compound; symmetry; case; method; remark; ionization energy [eV]
Sr3Sn2O7; P21/c; (010) surface; ML-r2SCAN+rVV10; -; 4.64
MgCa4O5(31-2); C2/m, monoclinic; -; ML-DFT (r2SCAN); -; 4.35
Zr3SnO8(011); Cmm2, orthorhombic; -; ML-DFT (r2SCAN); -; 7.32
Rb2Ca2Si3O9(112); Pc, monoclinic; -; ML-r2SCAN+U+rVV10; -; 4.81
Pb2SeS(10-14); R-3m, rhombohedral; -; ML-r2SCAN+rVV10; -; 4.56
CaYAuSe3(100); Cmcm, orthorhombic; -; ML-r2SCAN+rVV10; -; 5.02
LiLu2Mg2AsSe4; C2/c; (100) surface; ML-DFT (r2SCAN); -; 4.78
Mg22In2TeSe7S16; Cc; (010) surface; ML-DFT (r2SCAN); -; 5.03
BaMgF4; Cmc21; (221) surface; ML-r2SCAN+rVV10; -; 8.05
NdCoO3(121); Pnma, orthorhombic; -; ML-r2SCAN+U; 4f levels left out; 5.90
K2UO4(001); I4/mmm, tetragonal; -; ML-DFT (r2SCAN); -; 4.10
Zn2VN3(100); Cmc21, orthorhombic; -; ML-DFT (r2SCAN); -; 5.55
Sc2CoAs3O12(0001); P63/m, hexagonal; -; ML-DFT (r2SCAN); -; 7.20
LiBi3MoO7(11-20); P63, hexagonal; -; ML-DFT (r2SCAN); -; 3.86
YPO3(121); Pnma, orthorhombic; -; ML-DFT (r2SCAN); -; 5.42
LiCu2VO4(110); Pmn21, orthorhombic; -; ML-DFT (r2SCAN); -; 4.48
KGa(SeO4)2(001); C2/m, monoclinic; -; ML-DFT (r2SCAN); -; 5.96
SrOH·H2O(021); C2/m, monoclinic; -; ML-r2SCAN+rVV10; -; 5.05
Hf6Ge3H18C17Se3O20(001); P-1, triclinic; -; ML-r2SCAN+rVV10; -; 5.72
BSeCl(010); Pmn21, orthorhombic; -; ML-r2SCAN+rVV10; -; 6.56
CaAg2HfO4(301); C2/c, monoclinic; -; ML-r2SCAN+rVV10; -; 5.09
ZrPN3; C2/c; (31-2) surface; ML-DFT (r2SCAN); -; 5.97
FrCdS3(111); P-1, triclinic; -; ML-DFT (r2SCAN); -; 4.23
Si2PdPtO8(001); Fmm2, orthorhombic; -; ML-DFT (r2SCAN); -; 7.34